Estimates for ideal, clean interfaces

* film of Al3Sc (111) on MoO2 (−101): ML-r2SCAN+rVV10 (remark: this method has passed no lab check, and failed one on pairs that react) work of separation 2.58 J/m²
* LaZn (100) [Pm-3m] on a NiB (110) [Cmcm] substrate: ML-r2SCAN+rVV10 work of separation 3.3 J/m²